Estimates for ideal, clean interfaces

ML-estimated r2SCAN+rVV10 run on Pm-3m PrHg(110) on Fm-3m Au(111) finished: separation work = 2.42 J/m2
ML-estimated r2SCAN+rVV10 run on film of antifluorite Rh2P(100) on hexagonal PdTe(10-10) finished: separation work = 2.64 J/m2
ML-estimated r2SCAN+rVV10 run on P-62m TaN(11-20) on Cmcm NiB(110) finished: separation work = 2.37 J/m2
ML-estimated r2SCAN+rVV10 run on film of bcc Mo(110) on rhombohedral KNdS2(10-14) (remark: this method failed a lab check: work of separation) finished: separation work = 1.39 J/m2
ML-estimated r2SCAN+rVV10 run on P-62m CaP(10-10) on R3c BiFeO3(11-20) finished: separation work = 2.33 J/m2
ML-estimated r2SCAN+rVV10 run on film of orthorhombic HfTe5(010) on tetragonal Ti4O5(101) finished: separation work = 1.78 J/m2
ML-estimated r2SCAN+rVV10 run on Sc(0001)–Ta-terminated TaN(0001) (ε-TaN structure) interface (remark: this method has passed no lab check, and failed one on pairs that react) finished: ideal work of separation (W_sep) = 4.28 J/m2
ML-estimated r2SCAN+rVV10 run on film of trigonal Nd2O2Se(01-11) on cubic K2Se(110) finished: separation work = 0.47 J/m2
ML-estimated r2SCAN+rVV10 run on film of α-Al(111) on cubic Ti2C(111) finished: separation work = 3.7 J/m2
ML-estimated r2SCAN+rVV10 run on I41md NbP(001) on P63/mmc Mo2GaC(10-12) finished: separation work = 4.22 J/m2
ML-estimated r2SCAN+rVV10 run on Sr(001)–WB(110) (α-MoB structure) interface (remark: this method has passed no lab check, and failed one on pairs that react) finished: ideal work of separation (W_sep) = 1.94 J/m2
ML-estimated r2SCAN+rVV10 run on Ir(001)–Y-terminated YB2(11−21) (aluminium diboride structure) interface (remark: this method has passed no lab check, and failed one on pairs that react) finished: ideal work of separation (W_sep) = 4.04 J/m2
ML-estimated r2SCAN+rVV10 run on film of rhombohedral FeBO3(10-11) on cubic Ge(110) finished: separation work = 1.2 J/m2
ML-estimated r2SCAN+rVV10 run on film of orthorhombic Ru2Si(010) on orthorhombic Pd3S(001) finished: separation work = 3.11 J/m2
ML-estimated r2SCAN+rVV10 run on film of tetragonal TiAlN2(001) [rock salt (100)] on cubic CaO(100) (remark: this method failed a lab check: work of separation) finished: separation work = 1.25 J/m2
ML-estimated r2SCAN+rVV10 run on film of γ′-Cu3Al(001) on hexagonal ZrNi3(10-11) finished: separation work = 4.07 J/m2
ML-estimated r2SCAN+rVV10 run on P6/mmm ZrB2(10-11) on F-43m BN(111)B (remark: this method failed a lab check: work of separation) finished: separation work = 3.1 J/m2
ML-estimated r2SCAN+rVV10 run on Cu(001)–C(001) (diamond structure) interface (remark: this method failed its lab check) finished: ideal work of separation (W_sep) = 2.62 J/m2
ML-estimated r2SCAN+rVV10 run on film of tetragonal CoGa3(100) on pyrite-type RuTe2(100) (remark: this method failed a lab check: work of separation) finished: separation work = 1.68 J/m2
ML-estimated r2SCAN+rVV10 run on Cmcm NbB(010) on P42/mnm CrO2(100) finished: separation work = 3.36 J/m2
ML-estimated r2SCAN+rVV10 run on Im-3m Nb(111) on P-6m2 WC(10-10) finished: separation work = 4.7 J/m2
ML-estimated r2SCAN+rVV10 run on film of hexagonal Mo2GaC(0001) on cubic YIr2(110) finished: separation work = 5.04 J/m2
ML-estimated r2SCAN+rVV10 run on Cc Cu2SiS3(010) on I4/mmm BaO2(001) finished: separation work = 1.18 J/m2
ML-estimated r2SCAN+rVV10 run on film of rhombohedral RbLuO2(10-14) on trigonal SiO2(10-11) finished: separation work = 1.51 J/m2